{"formula": "tetragonal La5SnSb2", "sg": "I4/mcm, no. 140", "xc": "ML-r²SCAN", "interband contribution to ε_2 at 1.5 eV": 16}
{"formula": "cubic FeAuZnAl", "sg": "F-43m, no. 216", "xc": "ML-r²SCAN", "interband contribution to ε_2 at 1.5 eV": 26}
{"formula": "monoclinic Sr4TeSeBr2", "sg": "P2/m, no. 10", "xc": "ML-r2SCAN+rVV10", "interband contribution to ε_2 at 1.5 eV": 1.8}
{"formula": "rhombohedral TaV2C2", "sg": "R-3m, no. 166", "xc": "ML-r²SCAN", "interband contribution to ε_2 at 1.5 eV": 27}
{"formula": "orthorhombic Sc4Y3In4", "sg": "Immm, no. 71", "xc": "ML-r²SCAN", "interband contribution to ε_2 at 1.5 eV": 24}
{"formula": "Ta2CrGe9Se12S6", "sg": "C2/m", "xc": "ML-r2SCAN+rVV10", "interband contribution to ε_2 at 1.5 eV": 4.9}
{"formula": "Al15Ga16Co5Pt6", "sg": "P-3m1", "xc": "ML-r²SCAN", "interband contribution to ε_2 at 1.5 eV": 20}
{"formula": "hexagonal SmMg2Si9", "sg": "P63/mmc, no. 194", "xc": "ML-r²SCAN", "interband contribution to ε_2 at 1.5 eV": 35}
{"formula": "Ba2Ca4Ni", "sg": "I4/mmm", "xc": "ML-r²SCAN", "interband contribution to ε_2 at 1.5 eV": 14}
{"formula": "Ca3Nb2Co4Pd4", "sg": "P4/mmm", "xc": "ML-r²SCAN", "interband contribution to ε_2 at 1.5 eV": 27}
{"formula": "tetragonal Ta14TiAl2Sn3", "sg": "P4/nmm, no. 129", "xc": "ML-r²SCAN", "interband contribution to ε_2 at 1.5 eV": 28}
{"formula": "rhombohedral YMg2CuAu4", "sg": "R-3m, no. 166", "xc": "ML-r²SCAN", "interband contribution to ε_2 at 1.5 eV": 23}
{"formula": "orthorhombic W3Ru4Ga", "sg": "Pmmm, no. 47", "xc": "ML-r²SCAN", "interband contribution to ε_2 at 1.5 eV": 34}
{"formula": "orthorhombic Mg8ScRh2Au4", "sg": "Cmcm, no. 63", "xc": "ML-r²SCAN", "interband contribution to ε_2 at 1.5 eV": 24}
{"formula": "tetragonal Fe5Al2B", "sg": "I4/mcm, no. 140", "xc": "ML-r²SCAN", "interband contribution to ε_2 at 1.5 eV": 23}
{"formula": "orthorhombic YB3", "sg": "Pmc21, no. 26", "xc": "ML-r²SCAN", "interband contribution to ε_2 at 1.5 eV": 15}
{"formula": "orthorhombic Y3TaB5Pd2", "sg": "Immm, no. 71", "xc": "ML-r²SCAN", "interband contribution to ε_2 at 1.5 eV": 21}
{"formula": "tetragonal Sc3PdN2Te2", "sg": "I4mm, no. 107", "xc": "ML-r²SCAN", "interband contribution to ε_2 at 1.5 eV": 5.1}
{"formula": "monoclinic P6SbTe3S2", "sg": "C2/m, no. 12", "xc": "ML-r2SCAN+rVV10", "interband contribution to ε_2 at 1.5 eV": 11}
{"formula": "tetragonal CaNi2P4", "sg": "I4/mmm, no. 139", "xc": "ML-r²SCAN", "interband contribution to ε_2 at 1.5 eV": 12}
{"formula": "tetragonal Ca2Mg3Al6Sn4PdRh3", "sg": "P-4m2, no. 115", "xc": "ML-r²SCAN", "interband contribution to ε_2 at 1.5 eV": 16}
{"formula": "Ba5PRhN4", "sg": "F222", "xc": "ML-r2SCAN+rVV10", "interband contribution to ε_2 at 1.5 eV": 4.5}
{"formula": "orthorhombic RuInP", "sg": "Pnma, no. 62", "xc": "ML-r²SCAN", "interband contribution to ε_2 at 1.5 eV": 19}
{"formula": "orthorhombic Ni14CuSi", "sg": "Amm2, no. 38", "xc": "ML-r²SCAN", "interband contribution to ε_2 at 1.5 eV": 30}